Machine-learning estimates, not calculations

formula	method	remark	result
P63/mmc PtSn(10-10) on P6/mmm NbB2(0001)	estimated r²SCAN+rVV10	-	ideal work of separation (W_sep) 3.32 J/m²
cubic TiCoSb(100) covered by tetragonal MgSiAs2(001)	estimated r²SCAN+rVV10	-	ideal work of separation (W_sep) 2.26 J/m²
cubic LaSn3(100) covered by bcc W(100)	estimated r²SCAN+rVV10	-	ideal work of separation (W_sep) 3.21 J/m²
Re(0001) on YB6(111) (calcium hexaboride structure)	estimated r²SCAN+rVV10	this method has passed no lab check, and failed one on pairs that react	separation work 3.39 J/m²